Q: What does ML-r²SCAN give for Nb and Ta on each other's sites in Na8TaNb7O24 (R3) (charge: 0)?
A: The energy to exchange two nearby atoms is -0.06 eV.

Q: What does ML-r²SCAN give for the Ga–Ge antisite pair in Ga$_{2}$Ca$_{3}$Ge$_{3}$O$_{12}$ (Ia$\bar{3}$d) (charge: 0)?
A: The energy to exchange two nearby atoms is 1.14 eV.

Q: What does ML-r²SCAN give for Ru and Si on each other's sites in Ba2RuSi3 (P-62m) (charge: 0)?
A: The energy to exchange two nearby atoms is 1.79 eV.

Q: What does ML-r²SCAN give for the Mg–Mo antisite pair in layered hexagonal MoMgN$_{2}$ (charge: 0)?
A: The energy to exchange two nearby atoms is 5.61 eV.

Q: What does ML-r²SCAN give for the Al–Y antisite pair in AlYF$_{6}$ (R$\bar{3}$) (charge: 0)?
A: The energy to exchange two nearby atoms is 2.45 eV.

Q: What does ML-r²SCAN give for the P–Fe antisite pair in Fe$_{3}$P (Pnma) (charge: 0)?
A: The energy to exchange two nearby atoms is 2.47 eV.

Q: What does ML-r²SCAN give for Ca and Co on each other's sites in CaCoB3 (P21/m) (charge: 0)?
A: The energy to exchange two nearby atoms is 4.69 eV.

Task: estimate the ML-r²SCAN result for Si and Zn on each other's sites in ZnSiSe3 (C2/c) (charge: 0).
Answer: energy to exchange two nearby atoms 1.56 eV

Task: estimate the ML-r²SCAN result for the V–P antisite pair in Gd$_{2}$VO$_{8}$P (I$\bar{4}$m2) (charge: 0).
Answer: energy to exchange two nearby atoms 1.03 eV

Task: estimate the ML-r2SCAN+rVV10 result for the Pm–Ho antisite pair in Ho$_{3}$PmNd$_{4}$Ge$_{8}$ (R$\bar{3}$m) (charge: 0).
Answer: energy to exchange two nearby atoms 0.03 eV

Q: What does ML-r2SCAN+rVV10 give for S and Zr on each other's sites in Zr11P4S24 (C2/m) (charge: 0)?
A: The energy to exchange two nearby atoms is 4.20 eV.

Q: What does ML-r²SCAN give for the Mg–Ga antisite pair in Ga$_{2}$Zn$_{3}$Mg$_{2}$ (C2/m) (charge: 0)?
A: The energy to exchange two nearby atoms is 0.50 eV.

Q: What does ML-r²SCAN give for the B–Mn antisite pair in Co$_{3}$MnB$_{2}$ (Pma2) (charge: 0)?
A: The energy to exchange two nearby atoms is 2.74 eV.

Task: estimate the ML-r²SCAN result for Sr and Na on each other's sites in NaSr4B3N6 (Im-3m) (charge: 0).
Answer: energy to exchange two nearby atoms 1.15 eV

Task: estimate the ML-r²SCAN result for the Hf–Zn antisite pair in ZnHf$_{2}$ (I4/mmm) (charge: 0).
Answer: energy to exchange two nearby atoms 1.93 eV

Q: What does ML-r²SCAN give for the Sc–Ag antisite pair in Ag$_{3}$IrSc$_{4}$ (R$\bar{3}$m) (charge: 0)?
A: The energy to exchange two nearby atoms is 1.22 eV.

Q: What does ML-r²SCAN give for the Al–Au antisite pair in Au$_{2}$Al$_{2}$Ba$_{3}$ (Immm) (charge: 0)?
A: The energy to exchange two nearby atoms is 0.32 eV.

Task: estimate the ML-r²SCAN result for the Rh–Te antisite pair in RhTe$_{2}$ (Pa$\bar{3}$) (charge: 0).
Answer: energy to exchange two nearby atoms 3.64 eV

Q: What does ML-r2SCAN+rVV10 give for Sn and Sr on each other's sites in SrSn2As2 (R-3m) (charge: 0)?
A: The energy to exchange two nearby atoms is 1.17 eV.

Q: What does ML-r²SCAN give for the Ba–La antisite pair in CuLaBaS$_{3}$ (Cmcm) (charge: 0)?
A: The energy to exchange two nearby atoms is 1.38 eV.

Task: estimate the ML-r2SCAN+U result for Y and Mn on each other's sites in YCoMnO5 (P4/mmm) (charge: 0).
Answer: energy to exchange two nearby atoms 3.36 eV

Task: estimate the ML-r²SCAN result for the F–Au antisite pair in GaAuF$_{8}$ (P$\bar{1}$) (charge: 0).
Answer: energy to exchange two nearby atoms 5.73 eV

Task: estimate the ML-r2SCAN+rVV10 result for the Zr–Mo antisite pair in α-Mo$_{2}$ZrO$_{8}$ (charge: 0).
Answer: energy to exchange two nearby atoms 3.13 eV

Q: What does ML-r²SCAN give for the Si–Sn antisite pair in Sn$_{2}$SiS$_{6}$ (Ibam) (charge: 0)?
A: The energy to exchange two nearby atoms is 0.42 eV.

Q: What does ML-r²SCAN give for the V–Ir antisite pair in Ir$_{2}$V$_{5}$O$_{12}$ (C2/m) (charge: 0)?
A: The energy to exchange two nearby atoms is 0.39 eV.

Q: What does ML-r²SCAN give for the Sc–Tm antisite pair in Sc$_{3}$TmO$_{6}$ (Pnma) (charge: 0)?
A: The energy to exchange two nearby atoms is 0.54 eV.

Task: estimate the ML-r²SCAN result for Co and Y on each other's sites in YZrCo2Zn (Imm2) (charge: 0).
Answer: energy to exchange two nearby atoms 2.81 eV

Q: What does ML-r²SCAN give for the Ge–La antisite pair in LaGe (Cmcm) (charge: 0)?
A: The energy to exchange two nearby atoms is 4.70 eV.

Task: estimate the ML-r2SCAN+U result for Sn and V on each other's sites in SnV3O9 (P-1) (charge: 0).
Answer: energy to exchange two nearby atoms 1.28 eV

Q: What does ML-r²SCAN give for the Zn–Ru antisite pair in ZnRu$_{4}$Zr$_{3}$ (P4/mmm) (charge: 0)?
A: The energy to exchange two nearby atoms is 0.37 eV.

Task: estimate the ML-r²SCAN result for the F–N antisite pair in Ba$_{2}$NF (R$\bar{3}$m) (charge: 0).
Answer: energy to exchange two nearby atoms 0.74 eV

Task: estimate the ML-r²SCAN result for the Mn–Pd antisite pair in PdMn (Pm$\bar{3}$m) (charge: 0).
Answer: energy to exchange two nearby atoms 1.34 eV